Estimates, from a fitted model

# ML-estimated band gap energy [eV]; ML-estimated polycrystalline bulk modulus [GPa]; ML-estimated average volume per atom [Å³]; ML-estimated modulus of rigidity [GPa]; ML-estimated formation energy [eV atom⁻¹]
Dy$_4$TiSe$_4$S$_4$ = 0.43 69 22.9 34.0 -2.0
SrSe$_{0.99}$S$_{0.01}$ = 3.9 47.3 30.3 29.9 -2.3
FeZn$_2$LiS$_4$ = 2.1 60 19.82 23.3 -1.0
Na$_{0.05}$Li$_{0.95}$BH$_4$ = 8.4 14.8 8.78 7.5 -0.33
F-43m Al0.77In0.23As0.72Sb0.28 = 1.7 66 25.3 34.9 -0.42
P2$_1$/c TlGeBiS$_4$ = 1.7 23.4 25.8 14.1 -0.42
Ca3TeSe2 = 3.7 48.5 27.9 32.0 -2.2
Na0.16Ag1.84O = 1.5 74 16.27 15.1 -0.25
BiI$_{0.04}$Cl$_{0.96}$ = 0.59 22.0 31.0 7.7 -0.64
IrCaF$_6$ = 2.3 12.4 14.96 12.0 -2.6
GaSmSb$_2$O$_6$ = 3.3 77 14.84 35.6 -2.2
LiBi0.95Y0.05S2 = 0.71 40.9 21.7 22.1 -0.8
ZnGeSb$_{0.8}$As$_{1.2}$ = 0.69 68 24.5 33.5 -0.16
TiMg$_2$Te$_4$ = 0.54 28.8 28.4 17.0 -0.9
Al$_{0.99}$Mg$_{0.01}$As$_{0.99}$Te$_{0.01}$ = 2.2 74 22.8 40.5 -0.59
Fm$\bar{3}$m TlLiAg$_2$Cl$_6$ = 2.1 26.8 23.1 8.0 -1.0
Ti0.84Mg0.16O2 = 3.1 184 11.03 82 -3.2
Ti$_6$Cs$_2$O$_{13}$ = 3.3 118 13.52 58 -3.2
TaBiSr$_4$O$_8$ = 3.1 108 15.57 55 -2.9
Hg$_3$K$_2$Ge$_2$O$_8$ = 3.0 56 16.28 20.1 -1.4
BiHoO$_3$ = 2.9 87 15.08 45.1 -2.5
Sr2SmInSe5 = 2.3 46.3 27.9 23.4 -1.8
Na$_{0.15}$K$_{0.85}$AsSe$_2$ = 1.9 16.6 29.2 9.2 -0.66
strontium zirconium selenide = 1.2 61 25.8 29.0 -1.8
Ag2BeSnTe4 = 0.9 40.8 29.3 17.2 -0.21
ordered Te$_{0.5}$S$_{0.5}$Pb = 0.34 45.7 29.7 24.8 -0.42
Ho$_{0.1}$Sm$_{0.9}$AsO$_4$ = 5.4 135 13.45 55 -2.7
La0.62Y1.38O3 = 5.4 137 15.64 60 -3.9
Pd$_4$GaNiS$_8$ = 0.59 92 17.75 32.4 -0.49
AgCu$_2$Al$_3$O$_7$ = 2.5 177 10.06 79 -2.3
Bi$_{0.28}$As$_{0.72}$SeBr = 1.7 21.7 27.4 11.4 -0.37